tetragonal HfMnO4 (space group I41md) by ML-DFT (PBEsol) → magnetization 0.00 T
triclinic FeCoNiSbAs4 (space group P1) by ML-r2SCAN+rVV10 → magnetization 0.00 T
orthorhombic Mn10Al3Hg3Ir6Pd2 (space group Cmmm) by ML-DFT (r2SCAN) → magnetization 0.00 T
orthorhombic Gd3SbO4N2 (space group Cmc21) by ML-hybrid DFT (HSE06) → magnetization 0.00 T